TaO2(100) (P42/mnm)/C(100) (Fd-3m) stack / ML-r²SCAN+rVV10 with HSE06 band edges (remark: this method failed a lab check) / Schottky barrier height for electrons: 4.4 eV
In0.4375Ga0.5625As0.625P0.375/In0.5625Ga0.4375As0.3125P0.6875 on GaAs(001) / ML-HSE06+SOC (remark: this method failed a lab check) / conduction band offset (second layer relative to the first layer): 0.1 eV